Approximate values from a learned model for materials that may not exist:

Calculations on amorphous gallium-germanium-sulfur (14 at.% Ga, 16 at.% Ge and 70 at.% S) with ML-r2SCAN+D3 (remark: a learned potential made the glass) yield a formation energy of -0.33 eV/atom.

With ML-r2SCAN+D3, we obtain for amorphous germanium-silicon-arsenic-sulfur (27 at.% Ge, 35 at.% Si, 4 at.% As and 34 at.% S) (remark: a learned potential made the glass) a formation energy of -0.20 eV/atom.

With ML-r2SCAN, we obtain for amorphous Sb93Sr7 oxynitride with 14% N (remark: a learned potential made the glass) a formation energy of -1.57 eV/atom.

With ML-r2SCAN, we obtain for a-Sc22.2Y14.5Mg8.6O37.2N17.5 (remark: a learned potential made the glass) a formation energy of -2.66 eV/atom.

With ML-r2SCAN+D3, we obtain for amorphous silicon-arsenic-antimony-sulfur (7 at.% Si, 30 at.% As, 8 at.% Sb and 55 at.% S) (remark: a learned potential made the glass) a formation energy of -0.20 eV/atom.

With ML-r2SCAN+D3, we obtain for amorphous Sb39Se48Te13 (remark: a learned potential made the glass) a formation energy of -0.15 eV/atom.

With ML-r2SCAN, we obtain for amorphous Al56La25As13Ta6 oxide (remark: a learned potential made the glass) a formation energy of -3.15 eV/atom.

With ML-r2SCAN, we obtain for a-Si-Al-Ti-O (cation ratio Si:Al:Ti = 49:42:9) (remark: a learned potential made the glass) a formation energy of -3.00 eV/atom.

Calculations on amorphous gallium-silicon-selenium (19 at.% Ga, 18 at.% Si and 63 at.% Se) with ML-r2SCAN+D3 (remark: a learned potential made the glass) yield a formation energy of -0.46 eV/atom.

Calculations on amorphous Ge39Te12S49 with ML-r2SCAN+D3 (remark: a learned potential made the glass) yield a formation energy of -0.18 eV/atom.

Calculations on amorphous As98Mg2 oxynitride with 20% N with ML-r2SCAN (remark: a learned potential made the glass) yield a formation energy of -1.49 eV/atom.

With ML-r2SCAN, we obtain for a-Si30.6Y7.6O40.2N21.6 (remark: a learned potential made the glass) a formation energy of -2.35 eV/atom.

Calculations on amorphous Al67Sc27Si6 oxide with ML-r2SCAN (remark: a learned potential made the glass) yield a formation energy of -3.26 eV/atom.

Calculations on a-Si30.1La6.2O52.3N11.5 with ML-r2SCAN (remark: a learned potential made the glass) yield a formation energy of -2.66 eV/atom.

Calculations on amorphous germanium-antimony-selenium-sulfur (10 at.% Ge, 9 at.% Sb, 71 at.% Se and 10 at.% S) with ML-r2SCAN+D3 (remark: a learned potential made the glass) yield a formation energy of -0.06 eV/atom.

Calculations on amorphous Si94Mg6 oxide with ML-r2SCAN (remark: a learned potential made the glass) yield a formation energy of -2.91 eV/atom.

Calculations on a-Si24.5Y9Mg7.3O37.9N21.3 with ML-r2SCAN (remark: a learned potential made the glass) yield a formation energy of -2.41 eV/atom.

Calculations on amorphous silicon-antimony-selenium (11 at.% Si, 8 at.% Sb and 81 at.% Se) with ML-r2SCAN+D3 (remark: a learned potential made the glass) yield a formation energy of -0.10 eV/atom.

Calculations on amorphous silicon-selenium-sulfur (5 at.% Si, 52 at.% Se and 43 at.% S) with ML-r2SCAN+D3 (remark: a learned potential made the glass) yield a formation energy of 0.00 eV/atom.

Calculations on amorphous gallium-arsenic-selenium (26 at.% Ga, 16 at.% As and 58 at.% Se) with ML-r2SCAN+D3 (remark: a learned potential made the glass) yield a formation energy of -0.38 eV/atom.

Calculations on amorphous As63Ta37 oxynitride with 18% N with ML-r2SCAN (remark: a learned potential made the glass) yield a formation energy of -2.01 eV/atom.

Calculations on amorphous Mg55Si36Al9 oxide with ML-r2SCAN (remark: a learned potential made the glass) yield a formation energy of -2.95 eV/atom.

Calculations on a-Zn-Si-Y-O (cation ratio Zn:Si:Y = 59:23:18) with ML-r2SCAN (remark: a learned potential made the glass) yield a formation energy of -2.52 eV/atom.

Calculations on amorphous Si48Ta32Ti20 oxynitride with 20% N with ML-r2SCAN (remark: a learned potential made the glass) yield a formation energy of -2.51 eV/atom.